| formula | symmetry | method | logarithmic derivative of the magnetic moment with respect to volume |
|---|---|---|---|
| Rh2Ir14Co5Cr12 | C2/m | ML-r2SCAN meta-GGA | 2.03 |
| Bi2CuZnO5 | Fdd2 | ML-r2SCAN meta-GGA | 0.11 |
| C7H6CoO4 | C2/c | ML-r2SCAN+rVV10 | 0.00 |
| Hf5MoZr4 | P4/mmm | ML-r2SCAN meta-GGA | 4.97 |
| K2SrNiN6O12 | Fm-3 | ML-r2SCAN+U | -0.05 |
| CoGa2S4 | Fd-3m | ML-r2SCAN meta-GGA | 0.23 |
| YScCu2Ga2 | P-6m2 | ML-r2SCAN meta-GGA | -0.42 |
| double perovskite ReNiSr2O6 | - | ML-r2SCAN+U | 0.08 |
| In2Ni3Si2 | R3 | ML-r2SCAN meta-GGA | 2.49 |
| CrMg6 | Fm-3m | ML-r2SCAN meta-GGA | 0.51 |
| Fe8Mn10Y7Si14Ge | P3m1 | ML-r2SCAN meta-GGA | 1.16 |